Machine-learning estimates, not calculations

Calculations on hexagonal NbN (101̄1) covered by Zr₃Al₃C₅ (0001) with estimated r²SCAN+rVV10 yield a work of separation of 2.86 J/m².
With estimated r²SCAN+rVV10, we obtain for AlAs (100) covered by Hf₅Ge₃ (101̄0) (remark: this method failed a lab check: work of separation) a work of separation of 2.72 J/m².
With estimated r²SCAN+rVV10, we obtain for Cd (0001) in contact with orthorhombic perovskite-type LaGaO₃ (010) (remark: this method failed a lab check: a work of adhesion's change between two substrates) a work of separation of 1.26 J/m².
Calculations on YF₃ (101) covered by KYS₂ (0001) with estimated r²SCAN+rVV10 yield a work of separation of 0.34 J/m².